formula & space group & method & remark & result \\
\hline
tetragonal Sr2GaNbO6 & I4/m & ML-r2SCAN & - & Fröhlich polaron coupling constant for holes 3.7 \\
rhombohedral K3(B12H12)At & R-3m & ML-r2SCAN+SOC & - & α (VB spin splitting) 0.0000 eV Å \\
hexagonal Ca3Fe & P63/m & ML-r2SCAN & - & B/G ratio 1.99 \\
Hf0.39Al0.29Mg0.26Nb0.06O1.63 glass & - & ML-r2SCAN+rVV10 & a learned potential made the glass & mean coordination of the cations 5.45 \\